Machine-learning estimates, not calculations

- Fd-3m YPt2(110) on I-42d ZnSnP2(110): ML-r2SCAN+rVV10 (remark: this method failed a lab check: work of separation) ideal work of separation 1.99 J/m2
- TiAl3(101) [I4/mmm] on GdTaO4(010) [P2/c]: ML-r2SCAN+rVV10 (remark: this method failed a lab check: work of separation) ideal work of separation 1.57 J/m2
- NbN(100) [Fm-3m] on CuCl(110) [F-43m]: ML-r2SCAN+rVV10 (remark: this method failed a lab check: work of separation) ideal work of separation 1.01 J/m2
- P4/nmm HfSiS(001) on P41212 Ti5Si4(001): ML-r2SCAN+rVV10 ideal work of separation 1.36 J/m2
- Mo(110) [Im-3m] on Zr3Te(110) [I-4]: ML-r2SCAN+rVV10 ideal work of separation 4.16 J/m2
- SiGe(110) [F-43m] on LaOF(100) [P4/nmm]: ML-r2SCAN+rVV10 ideal work of separation 1.82 J/m2
- Co(0001) in contact with TiSi2(001) (C54 structure): ML-r2SCAN+rVV10 (remark: this method has passed no lab check, and failed one on pairs that react) ideal work of separation 4.36 J/m2
- Rh(001) on HfSiO4(101) (zircon structure): ML-r2SCAN+rVV10 (remark: this method failed a lab check: a work of adhesion's change between two substrates) ideal work of separation 1.82 J/m2
- Be(0001) in contact with TiN(001) (rock salt type): ML-r2SCAN+rVV10 (remark: this method has passed no lab check, and failed one on pairs that react) ideal work of separation 1.69 J/m2
- GeSb2Te4(0001) [R-3m] on SrF2(111) [Fm-3m]: ML-r2SCAN+rVV10 ideal work of separation 0.27 J/m2
- CuSe2(001) [Pnnm] on Nb2C(100) [Pnma]: ML-r2SCAN+rVV10 ideal work of separation 3.5 J/m2
- Ga(100) [Cmce] on HgI2(001) [P4_2/nmc]: ML-r2SCAN+rVV10 (remark: this method failed a lab check: work of separation) ideal work of separation 0.34 J/m2